crystal	space group	theory	shear modulus [GPa]
Cs2K2Ni3P6O20	P-1	ML-r2SCAN+U	24.1